| Compound | Space group | Functional | Ionic permittivity |
|---|---|---|---|
| NiPtRhIrO6 | R3 | ML-r2SCAN+U and HSE06 | 3.5 |
| LaBi2O4I | P4/mmm | ML-r2SCAN | 27 |
| LaScS3 | Pnma | ML-r2SCAN | 16 |
| MgCd4S5 | I-4 | ML-r2SCAN and r2SCAN+rVV10 | 3.1 |
| BaSr28ZnGe7S16 | P3m1 | ML-r2SCAN and r2SCAN+rVV10 | 9 |
| RaSrMnSe3 | Pnma | ML-r2SCAN+rVV10 and HSE06 | 6 |
| CaLa2ZrO6 | R3 | ML-r2SCAN | 19 |
| MoPO4 | Cmcm | ML-r2SCAN | 3.3 |
| Lu6Mg3SO18 | P21/c | ML-r2SCAN | 9 |
| Ga2Fe2O7 | P-1 | ML-r2SCAN+U and HSE06 | 14 |
| WTiF6 | R-3m | ML-r2SCAN+U and HSE06 | 2.5 |
| Sn2Au2Se7 | Iba2 | ML-r2SCAN and r2SCAN+rVV10 | 2.9 |
| Ag2SrF4 | Cmmm | ML-r2SCAN | 5 |
| Mg2CdZnSe4 | I-42m | ML-r2SCAN and r2SCAN+rVV10 | 2.8 |
| GaNbWS5 | P-43m | ML-r2SCAN | 0.6 |
| PdTe2F12 | Pna21 | ML-r2SCAN and r2SCAN+rVV10 | 3.1 |
| TiGeTe4 | Cmc21 | ML-r2SCAN and r2SCAN+rVV10 | 3.7 |
| Co2GeO3 | P-1 | ML-r2SCAN+U and HSE06 | 6 |
| AgAlZrO4 | I-4 | ML-r2SCAN | 5 |
| Sr3Ca3As4P2 | P-62m | ML-r2SCAN and r2SCAN+rVV10 | 4.6 |
| Mg2HgS3 | Cc | ML-r2SCAN and r2SCAN+rVV10 | 4.4 |
| NaScO2 | R-3m | ML-r2SCAN | 11 |
| stannous sulfide | Imm2 | ML-r2SCAN and r2SCAN+rVV10 | 15 |
| MgZnSnH6 | Pm-3m | ML-r2SCAN | 19 |
| TlNaGdTaO5 | P4/nmm | ML-r2SCAN and HSE06 | 23 |
| In2F3 | C2/m | ML-r2SCAN | 18 |
| strontium orthogermanate | I4/mmm | ML-r2SCAN | 12 |
| Ca2H8C7N5F | P1 | ML-r2SCAN | 2.8 |
| Ba5Pa2O10 | C2221 | ML-r2SCAN and HSE06 | 18 |
| BaWTeO6 | C2 | ML-r2SCAN and HSE06 | 11 |
| Ba8GePb3Se8S8 | P-1 | ML-r2SCAN and r2SCAN+rVV10 | 11 |
| KLaFe(CO)6 | P-31c | ML-r2SCAN | 5 |